A fitted model's guesses for known or invented materials (not calculations)

When the Al3 Cu1 Ti2 (001) surface (space group P4/mmm) is calculated with ML-DFT-r2SCAN, the workfunction is 4.46 eV.

We ran ML-DFT-r2SCAN on Ni1 O2 Sn1 (space group R-3m) and found that its average linear thermal expansion coefficient at 300 K is 12.0 ×10⁻⁶ K⁻¹.